- amorphous La0.45Si0.37Sr0.18OxNy (N/(N+O) = 0.36): ML-hybrid DFT (HSE06) (remark: a learned potential made the glass) estimated band gap (tail states included) 3.6 eV